amorphous Ta36Si31Mg19Al14 oxynitride with 40% N was studied in ML-DFT-HSE06 (remark: a learned potential made the glass), where its predicted E_g including tail states equals 3.49 eV.

non-crystalline gallium tantalum aluminum strontium oxide (Ta/(Ga+Ta+Al+Sr) = 0.25, Al/(Ga+Ta+Al+Sr) = 0.18, Sr/(Ga+Ta+Al+Sr) = 0.12) was studied in ML-DFT-HSE06 (remark: a learned potential made the glass), where its predicted E_g including tail states equals 4.86 eV.

Within ML-DFT-HSE06, amorphous Sb58Sr42 oxynitride with 34% N (remark: a learned potential made the glass) is found to have a predicted E_g including tail states of 2.88 eV.

non-crystalline Se-Sb-Ga (35 at.% Sb and 16 at.% Ga, balance Se) was studied in ML-DFT-HSE06 (remark: a learned potential made the glass), where its predicted bandgap energy with band tails omitted equals 1.72 eV.

Within ML-DFT-HSE06, non-crystalline SiAlSrON (23.8 at.% Si, 9.2 at.% Al, 8.8 at.% Sr, 35 at.% O and 23.3 at.% N) (remark: a learned potential made the glass) is found to have a predicted E_g including tail states of 4.20 eV.

Within ML-DFT-r2SCAN, amorphous Sb58La42 oxynitride with 20% N (remark: a learned potential made the glass) is found to have a predicted E_g including tail states of 2.50 eV.

Within ML-DFT-HSE06, amorphous Si56Al27Sc17 oxynitride with 19% N (remark: a learned potential made the glass) is found to have a predicted E_g including tail states of 4.52 eV.

Within ML-DFT-HSE06, non-crystalline Se-Sb (18 at.% Sb, balance Se) (remark: a learned potential made the glass) is found to have a predicted bandgap energy with band tails omitted of 1.57 eV.

non-crystalline silicon scandium magnesium oxide (Si0.76Sc0.17Mg0.07O1.845) was studied in ML-DFT-r2SCAN (remark: a learned potential made the glass), where its predicted E_g including tail states equals 4.41 eV.

Within ML-r2SCAN+D3, non-crystalline Se-As-Ga-Te-Si (34 at.% As, 10 at.% Ga, 9 at.% Te and 8 at.% Si, balance Se) (remark: a learned potential made the glass) is found to have a predicted bandgap energy with band tails omitted of 1.54 eV.

non-crystalline titanium silicon yttrium oxide (Si/(Ti+Si+Y) = 0.21, Y/(Ti+Si+Y) = 0.05) was studied in ML-DFT-HSE06 (remark: a learned potential made the glass), where its predicted E_g including tail states equals 4.04 eV.

amorphous Ge82Sc18 oxynitride with 32% N was studied in ML-DFT-r2SCAN (remark: a learned potential made the glass), where its predicted E_g including tail states equals 2.77 eV.

Within ML-DFT-HSE06, amorphous Ta51As49 oxynitride with 20% N (remark: a learned potential made the glass) is found to have a predicted E_g including tail states of 3.42 eV.

non-crystalline Se-Sb-Te (34 at.% Sb and 9 at.% Te, balance Se) was studied in ML-DFT-HSE06 (remark: a learned potential made the glass), where its predicted bandgap energy with band tails omitted equals 1.47 eV.

non-crystalline Te-Si (18 at.% Si, balance Te) was studied in ML-DFT-HSE06 (remark: a learned potential made the glass), where its predicted bandgap energy with band tails omitted equals 1.44 eV.

Within ML-DFT-r2SCAN, amorphous Si54Al43Ti3 oxide (remark: a learned potential made the glass) is found to have a predicted E_g including tail states of 3.52 eV.

Within ML-DFT-HSE06, non-crystalline S-Ge-As (31 at.% Ge and 6 at.% As, balance S) (remark: a learned potential made the glass) is found to have a predicted bandgap energy with band tails omitted of 2.86 eV.

Within ML-DFT-r2SCAN, non-crystalline TeYON (21.7 at.% Te, 18.4 at.% Y, 37.7 at.% O and 22.2 at.% N) (remark: a learned potential made the glass) is found to have a predicted E_g including tail states of 2.13 eV.

non-crystalline Te-Si-Ge-As-Se (23 at.% Si, 13 at.% Ge, 13 at.% As and 6 at.% Se, balance Te) was studied in ML-DFT-HSE06 (remark: a learned potential made the glass), where its predicted bandgap energy with band tails omitted equals 1.60 eV.

non-crystalline silicon yttrium magnesium scandium oxide (Y/(Si+Y+Mg+Sc) = 0.15, Mg/(Si+Y+Mg+Sc) = 0.14, Sc/(Si+Y+Mg+Sc) = 0.04) was studied in ML-DFT-r2SCAN (remark: a learned potential made the glass), where its predicted E_g including tail states equals 4.60 eV.

non-crystalline Se-As-Sb-Ge (28 at.% As, 27 at.% Sb and 10 at.% Ge, balance Se) was studied in ML-DFT-HSE06 (remark: a learned potential made the glass), where its predicted bandgap energy with band tails omitted equals 1.62 eV.

Within ML-r2SCAN+D3, non-crystalline Ge-Se-Si (36 at.% Se and 12 at.% Si, balance Ge) (remark: a learned potential made the glass) is found to have a predicted bandgap energy with band tails omitted of 1.34 eV.

Within ML-DFT-r2SCAN, non-crystalline SiAlYON (19.1 at.% Si, 17.5 at.% Al, 2.3 at.% Y, 47.7 at.% O and 13.4 at.% N) (remark: a learned potential made the glass) is found to have a predicted E_g including tail states of 3.63 eV.

amorphous Si79Sr21 oxide was studied in ML-DFT-HSE06 (remark: a learned potential made the glass), where its predicted E_g including tail states equals 5.42 eV.

non-crystalline As-Se-Ge-Te (31 at.% Se, 17 at.% Ge and 8 at.% Te, balance As) was studied in ML-r2SCAN+D3 (remark: a learned potential made the glass), where its predicted bandgap energy with band tails omitted equals 1.37 eV.

Within ML-r2SCAN+D3, non-crystalline Ge-Se-Te-Si (29 at.% Se, 13 at.% Te and 11 at.% Si, balance Ge) (remark: a learned potential made the glass) is found to have a predicted bandgap energy with band tails omitted of 1.26 eV.

Within ML-r2SCAN+D3, amorphous S13Si6Se81 (remark: a learned potential made the glass) is found to have a predicted bandgap energy with band tails omitted of 1.75 eV.

amorphous As oxynitride with 37% N was studied in ML-DFT-r2SCAN (remark: a learned potential made the glass), where its predicted E_g including tail states equals 2.32 eV.

Within ML-r2SCAN+D3, non-crystalline Te-Ge-As (32 at.% Ge and 17 at.% As, balance Te) (remark: a learned potential made the glass) is found to have a predicted bandgap energy with band tails omitted of 0.98 eV.

non-crystalline gallium yttrium titanium oxide (Y/(Ga+Y+Ti) = 0.21, Ti/(Ga+Y+Ti) = 0.19) was studied in ML-DFT-r2SCAN (remark: a learned potential made the glass), where its predicted E_g including tail states equals 3.41 eV.

non-crystalline Se-Si-Sb (24 at.% Si and 15 at.% Sb, balance Se) was studied in ML-r2SCAN+D3 (remark: a learned potential made the glass), where its predicted bandgap energy with band tails omitted equals 2.01 eV.

non-crystalline SiAlYScON (16 at.% Si, 9.2 at.% Al, 8.4 at.% Y, 6.4 at.% Sc, 44.5 at.% O and 15.6 at.% N) was studied in ML-DFT-HSE06 (remark: a learned potential made the glass), where its predicted E_g including tail states equals 4.41 eV.